Li6Sr2PbO6 in R-3 by ML-r²SCAN+U -> phonon free energy at 1000 K -238 meV atom⁻¹
SrNb4O11 in I-4 by ML-r2SCAN -> largest ω$_{LO}$ among the polar modes 880 cm^-1
In$_{4}$Cu$_{2}$Ti in P4/mmm by ML-r2SCAN -> max. plasma freq. 4.09 eV
GaAs/In$_{x}$Ga$_{1-x}$P (x = 0.375) heterojunction, (001) orientation, at the in-plane lattice constant of In$_{0.25}$Ga$_{0.75}$As by ML-HSE06 + spin-orbit coupling -> predicted bandgap of In$_{0.375}$Ga$_{0.625}$P 1.66 eV
Te$_{3}$As$_{2}$P$_{4}$O$_{21}$ in P1 by ML-r²SCAN+U -> density 4.10 g/cm^3
PtAg$_{6}$Zn$_{2}$ in Fm$\bar{3}$m by ML-r2SCAN -> D(E$_{F}$) 0.260 per eV per atom
Pd$_{6}$Ge in Cmcm by ML-r2SCAN -> atomisation energy per atom 4.34 eV atom⁻¹
Ga$_{3}$Fe$_{8}$O$_{16}$ in Cmc2$_{1}$ by ML-r²SCAN+U -> predicted band gap with SOC 1.01 eV
InLiSeS in R3m, absolute temperature 300 K by ML-r²SCAN+rVV10 -> frequency ω at which the normalized cumulative κ$_{L}$ reaches 50% 50.5 cm^-1
Ga$_{8}$NbTa$_{3}$Sr$_{8}$ in Cmc2$_{1}$ by ML-r²SCAN+rVV10 -> lowest-energy plasmon 11.9 eV
Li$_{2}$BaSiO$_{4}$ (barium lithium orthosilicate) in P6$_{3}$cm by ML-r2SCAN -> 13 component of the elastic stiffness tensor in Voigt notation 55 GPa
Zn$_{2}$Au$_{4}$MgSr in R$\bar{3}$m by ML-r2SCAN -> absorptive part of the interband relative permittivity at 1 eV 37.6
AcLuO$_{3}$ in Pnma by ML-HSE06 -> net spin moment 0.000 μB per atom
VAlTaO in P4/nmm by ML-r2SCAN -> logarithmic derivative of the magnetic moment with respect to volume 4.31
YBaON in R3m by ML-r2SCAN -> m*$_{DOS}$,h 4.9 mₑ
Ru$_{4}$Al$_{2}$ZrY in R$\bar{3}$m by ML-r2SCAN -> product of resistivity and mean free path 11.9 ×10⁻¹⁶ Ω m²